Task: estimate the ML-r2SCAN+rVV10 with HSE06 band edges result for γ-Sr2GeSe4(100) covered by hexagonal TiSe(10-10), fit 4 (remark: this method failed a lab check).
Answer: Schottky barrier to the conduction band 0.79 eV

Q: What does ML-HSE06 hybrid DFT give for the V(Si) defect in orthorhombic MgSiAsP [I212121, orthorhombic] (remark: further charges may be stable)?
A: The transition level ε(+1/0) measured from the VBM is 0.79 eV.

Q: What does ML-r2SCAN meta-GGA give for Cs2Ru2O4 [P21/c] (remark: without LO-TO splitting)?
A: The highest optical phonon frequency at Γ is 753 cm^-1.

Q: What does ML-r2SCAN+rVV10 give for a (0 0 1)-oriented monoclinic BaLa4InTe4 surface [C2/m, monoclinic]?
A: The workfunction is 2.11 eV.

Q: What does ML-r2SCAN with HSE06 band edges give for a substitutional vanadium impurity at the Ta site in orthorhombic CsTaGa2O6 [Pmn21, orthorhombic] (in the growth that favours it most) (remark: further charges may be stable)?
A: The defect formation energy at mid-gap is 0.87 eV.

Task: estimate the ML-r2SCAN+rVV10 result for amorphous As32Mg19S26Sb23 (remark: a learned potential made the glass).
Answer: modulus of elasticity 38.1 GPa

Task: estimate the ML-r2SCAN meta-GGA result for amorphous Ta64Hf32Al4 oxide (remark: a learned potential made the glass).
Answer: zero-frequency dielectric constant 17.7

Q: What does ML-r2SCAN meta-GGA give for orthorhombic Ba8Al3Ga9Au4 [Pmm2, orthorhombic]?
A: The shear modulus is 20.5 GPa.